Rough figures, taken from calculations and perturbed at random

crystal  symmetry  case  method  remark  result
2H-MoS2  P63/mmc  N on S's site next to a vacancy of Mo  approximate HSE06  the host may rearrange around N_S–v_Mo(-3); N_S–v_Mo(-3) may not be converged; N_S–v_Mo can rearrange into a lower defect  binding energy (positive if they attract) (N_S(-1) + v_Mo(-2) → N_S–v_Mo(-3)) -0.25 eV
hexagonal La<sub>2</sub>O<sub>3</sub>  P-3m1  nearest-neighbor O<sub>i</sub>–O<sub>i</sub> pair  approximate HSE06  -  binding energy (positive if they attract) (O_i(-2) + O_i(0) → O_i–O_i(-2)) -0.15 eV
ordered Hf<sub>0.5</sub>Zr<sub>0.5</sub>O<sub>2</sub>  Pc  nearest-neighbor Ti<sub>Hf</sub>–N<sub>O</sub> pair, an ordered alloy  approximate HSE06  the host may rearrange around N_O–Ti_Hf(+5); the host may rearrange around N_O(+5); N_O(+5) may not be converged  binding energy (positive if they attract) (N_O(+5) + Ti_Hf(0) → N_O–Ti_Hf(+5)) 0.86 eV
α-quartz GeO<sub>2</sub>  P3<sub>1</sub>21  nearest-neighbor F<sub>O</sub>–Al<sub>Ge</sub> pair  approximate HSE06  -  binding energy (positive if they attract) (Al_Ge(-1) + F_O(+1) → Al_Ge–F_O(0)) 1.23 eV
wurtzite AlN  P6<sub>3</sub>mc  nearest-neighbor Sc<sub>Al</sub>–Be<sub>Al</sub> pair  approximate HSE06  -  binding energy (positive if they attract) (Be_Al(0) + Sc_Al(0) → Be_Al–Sc_Al(0)) -0.2 eV
sphalerite-type CdTe  -  nearest-neighbor P<sub>Te</sub>–As<sub>Te</sub> pair  approximate HSE06  -  binding energy (positive if they attract) (between neutral defects) 1.07 eV
diamond cubic Si  -  nearest-neighbor Ni<sub>i</sub>–Sn<sub>Si</sub> pair  approximate HSE06  Sn_Si–Ni_i(0) is lower with its parts further apart  binding energy (positive if they attract) (Fermi level at the conduction band's bottom) 0.04 eV
HfO<sub>2</sub>  Pca2<sub>1</sub>  nearest-neighbor Ta<sub>Hf</sub>–Mg<sub>Hf</sub> pair  approximate HSE06  some electrons of Mg_Hf–Ta_Hf(-6) may be the host's own; Mg_Hf–Ta_Hf(-6) may not be converged; some electrons of Ta_Hf(-4) may be the host's own  binding energy (positive if they attract) (Mg_Hf(-2) + Ta_Hf(-4) → Mg_Hf–Ta_Hf(-6)) -0.9 eV
monoclinic Ga<sub>2</sub>O<sub>3</sub>  -  nearest-neighbor Li<sub>Ga</sub>–Hf<sub>Ga</sub> pair  approximate HSE06  -  binding energy (positive if they attract) (Hf_Ga(+1) + Li_Ga(-1) → Hf_Ga–Li_Ga(0)) 0.64 eV
cubic Y2O3  Ia-3  Zr on Y's site next to a vacancy of O  approximate HSE06  -  binding energy (positive if they attract) (Fermi level at the host's own trapped hole's level) -0.54 eV
zinc-blende SiC  -  nearest-neighbor P<sub>Si</sub>–B<sub>C</sub> pair  approximate HSE06  -  binding energy (positive if they attract) (between neutral defects) 2.46 eV
zinc-blende ZnSe  -  nearest-neighbor N<sub>Se</sub>–Al<sub>Zn</sub> pair  approximate HSE06  -  binding energy (positive if they attract) (Al_Zn(+1) + N_Se(-1) → Al_Zn–N_Se(0)) 0.93 eV
monoclinic ZrO<sub>2</sub>  -  nearest-neighbor Nb<sub>Zr</sub>–Ga<sub>Zr</sub> pair  approximate HSE06  -  binding energy (positive if they attract) (between neutral defects) 3.33 eV
rock-salt MgO  -  nearest-neighbor B<sub>Mg</sub>–B<sub>Mg</sub> pair  approximate HSE06  -  binding energy (positive if they attract) (between neutral defects) 4.71 eV
alpha-quartz SiO<sub>2</sub>  -  nearest-neighbor Cu<sub>i</sub>–Ga<sub>Si</sub> pair  approximate HSE06  the host may rearrange around Ga_Si–Cu_i(-2); the host may rearrange around Cu_i(-1)  binding energy (positive if they attract) (Ga_Si(-1) + Cu_i(-1) → Ga_Si–Cu_i(-2)) -0.12 eV
beta-Si3N4  P63/m  C on N's site next to O on N's site  approximate HSE06  C_N–O_N(-2) has rearranged away from the named sites; the host may rearrange around C_N–O_N(-2); the host may rearrange around O_N(-1)  binding energy (positive if they attract) (C_N(-1) + O_N(-1) → C_N–O_N(-2)) -0.23 eV
ZrSiO<sub>4</sub>  I4<sub>1</sub>/amd  nearest-neighbor V<sub>Si</sub>–F<sub>O</sub> pair  approximate HSE06  F_O–v_Si can rearrange into a lower defect; v_Si can rearrange into a lower defect  binding energy (positive if they attract) (F_O(+1) + v_Si(-4) → F_O–v_Si(-3)) 3.45 eV
rhombohedral perovskite AlLaO<sub>3</sub>  -  nearest-neighbor V<sub>La</sub>–N<sub>O</sub> pair  approximate HSE06  -  binding energy (positive if they attract) (N_O(+3) + v_La(0) → N_O–v_La(+3)) 4.24 eV
wurtzite ZnO  P63mc  Cu on Zn's site next to interstitial Zn  approximate HSE06  Cu_Zn–Zn_i(+2) has rearranged away from the named sites  binding energy (positive if they attract) (Cu_Zn(0) + Zn_i(+2) → Cu_Zn–Zn_i(+2)) 0.81 eV
HfSiO<sub>4</sub>  I4<sub>1</sub>/amd  nearest-neighbor N<sub>O</sub>–F<sub>O</sub> pair  approximate HSE06  -  binding energy (positive if they attract) (F_O(+1) + N_O(+1) → F_O–N_O(+2)) -0.54 eV
zinc-blende ZnS  -  nearest-neighbor V<sub>Zn</sub>–Ag<sub>Zn</sub> pair  approximate HSE06  Ag_Zn–v_Zn can rearrange into a lower defect  binding energy (positive if they attract) (Ag_Zn(-1) + v_Zn(0) → Ag_Zn–v_Zn(-1)) 0.61 eV
Si2N2O  Cmc21  C on N's site next to a vacancy of O  approximate HSE06  -  binding energy (positive if they attract) (C_N(0) + v_O(+2) → C_N–v_O(+2)) 0.16 eV
rutile (TiO<sub>2</sub>)  -  nearest-neighbor H<sub>i</sub>–Nb<sub>Ti</sub> pair  approximate HSE06  sensitive to the host's soft mode  binding energy (positive if they attract) (Fermi level at the host's own trapped electron's level) -0.72 eV
cubic Sc2O3  Ia-3  F on O's site next to N on O's site  approximate HSE06  -  binding energy (positive if they attract) (F_O(+1) + N_O(0) → F_O–N_O(+1)) 0.04 eV
wurtzite GaN  P6<sub>3</sub>mc  nearest-neighbor Mn<sub>Ga</sub>–In<sub>Ga</sub> pair  approximate HSE06  -  binding energy (positive if they attract) (between neutral defects) 0.61 eV
alpha-Al2O3  R-3c  Ca on Al's site next to interstitial Cu  approximate HSE06  -  binding energy (positive if they attract) (Ca_Al(0) + Cu_i(+2) → Ca_Al–Cu_i(+2)) 1.31 eV
BN  F-43m  O on N's site next to S on N's site  approximate HSE06  -  binding energy (positive if they attract) (O_N(-1) + S_N(+1) → O_N–S_N(0)) 1.42 eV
bixbyite In<sub>2</sub>O<sub>3</sub>  Ia-3  nearest-neighbor W<sub>In</sub>–C<sub>O</sub> pair  approximate HSE06  a level of C_O–W_In may be missing  binding energy (positive if they attract) (Fermi level at the conduction band's bottom) 2.91 eV
diamond-cubic Ge  Fd-3m  nearest-neighbor In<sub>Ge</sub>–In<sub>Ge</sub> pair  approximate HSE06  -  binding energy (positive if they attract) (In_Ge(-1) + In_Ge(-1) + 2 h⁺ → In_Ge–In_Ge(0)) -0.07 eV
zinc-blende ZnTe  -  nearest-neighbor Cl<sub>Te</sub>–Cl<sub>Te</sub> pair  approximate HSE06  the host may rearrange around Cl_Te–Cl_Te(0)  binding energy (positive if they attract) (between neutral defects) 2.08 eV